# Surrogate-model predictions for materials that may not exist

ML-r2SCAN predicts that V<sub>2</sub>Ag<sub>6</sub>Te<sub>2</sub>Pd<sub>9</sub>Se<sub>12</sub> [P2<sub>1</sub>/c, no. 14] has an E<sub>f</sub> of -0.37 eV atom⁻¹.

ML-r²SCAN+rVV10 predicts that amorphous (HfO<sub>2</sub>)<sub>0.51</sub>(TiO<sub>2</sub>)<sub>0.4</sub>(SiO<sub>2</sub>)<sub>0.09</sub> (remark: a learned potential made the glass) has a ΔE<sub>form</sub> of -3.49 eV atom⁻¹.

ML-r2SCAN gives Sc<sub>3</sub>ZnGa<sub>2</sub> intermetallic [Amm2, no. 38] an E<sub>f</sub> of -0.57 eV atom⁻¹.

ML-r2SCAN predicts that tungsten cobalt carbide (W<sub>3</sub>CoC<sub>2</sub>) [P6<sub>3</sub>/mmc, no. 194] has a direction-averaged coefficient of linear thermal expansion (CLTE) at 300 K of 5.6 ×10⁻⁶ K⁻¹.

an ML model of a dielectric-dependent hybrid+SOC predicts that the potassium tantalate/Ba<sub>0.5</sub>Pb<sub>0.5</sub>Hf<sub>0.75</sub>Ti<sub>0.25</sub>O<sub>3</sub> interface on a (001) NdGaO<sub>3</sub> substrate (remark: this method failed a lab check) has a ΔE<sub>v</sub> (first layer relative to the second layer) of -1.09 eV.

ML-r²SCAN+rVV10 predicts that KTmZrSe4 [P-1] has an effective mass of holes of 0.62 m_e.

ML-r2SCAN gives the (40-1) surface of CrNbO4 [C2/m] a surface energy σ of 1.03 J m⁻².

an ML model of a dielectric-dependent hybrid+SOC predicts that LaScO3/NaSbO3 on KNbO3(001) (remark: this method failed a lab check) has a ΔE<sub>v</sub> (first layer relative to the second layer) of 0.57 eV.

ML-r2SCAN predicts that KZn2Fe4O12 [Im-3m] has a compression modulus of 154 GPa.

ML-HSE06+SOC gives the GaP<sub>1−x</sub>Sb<sub>x</sub> (x = 0.3125)/germanium interface on a (001) GaAs substrate (remark: this method failed a lab check) a ΔE<sub>v</sub> (first layer relative to the second layer) of -0.39 eV.

ML-r2SCAN predicts that copper gallium fluoride (Cu<sub>2</sub>GaF<sub>8</sub>) [C2/m, no. 12] has a modulus of rigidity (G) of 34.5 GPa.

ML-r2SCAN gives amorphous Ge19P12S55Te14 (remark: a learned potential made the glass) a low-frequency dielectric constant of 8.3.

an ML model of a learned potential gives amorphous Mg53Sb47 oxide a density (d) of 4.11 g/cm3.

ML-r2SCAN predicts that Ra<sub>15</sub>MoO<sub>16</sub>Se<sub>4</sub>S<sub>8</sub> [Pmm2, no. 25] has a compression modulus of 44.7 GPa.

ML-LDA gives Sc<sub>7</sub>Se<sub>3</sub>S<sub>5</sub> [P2<sub>1</sub>3, no. 198] a compression modulus of 97 GPa.

ML-HSE06 predicts that pyrochlore Gd<sub>2</sub>Hf<sub>2</sub>O<sub>7</sub> has an estimated VBM–CBM gap of 5.06 eV.

ML-r²SCAN+rVV10 gives amorphous (La<sub>2</sub>O<sub>3</sub>)<sub>0.286</sub>(ZrO<sub>2</sub>)<sub>0.496</sub>(Ta<sub>2</sub>O<sub>5</sub>)<sub>0.218</sub> (remark: a learned potential made the glass) a ΔE<sub>form</sub> of -3.56 eV atom⁻¹.

ML-r²SCAN+rVV10 with HSE06 band edges predicts that 1L-BiOBr contacted by arsenic (0001) (remark: this method failed a lab check) has a Schottky barrier Φ<sub>n</sub> of -0.14 eV.

ML-r2SCAN predicts that manganese titanium oxide (MnTiO<sub>4</sub>) [Cmmm, no. 65] has a compression modulus of 244 GPa.

ML-r2SCAN gives the (102) surface of Ti2Ga [Pnma] a surface energy σ of 2.00 J m⁻².

ML-r2SCAN gives ZnY3ZrN5 [C2/m] a r2SCAN electronic dielectric constant of 8.4.

ML-r²SCAN+U gives the (10-1) surface of CuP3O11 [C2/c] (from the bulk band edges) an IP of 9.20 eV.

ML-r2SCAN gives amorphous SiO<sub>2</sub>/HfO<sub>2</sub> with a mixed-oxide dipole layer (75% Mg, 25% Al) (remark: a learned potential made the glass; this method failed a lab check; the HfO2 is largely crystalline) a gate threshold voltage shift of -0.254 V.

ML-r²SCAN+rVV10 gives Br3ErTe6 [R-3c] (at 300 kelvin) a monoisotopic lattice thermal conductivity of 0.57 W/(m·K).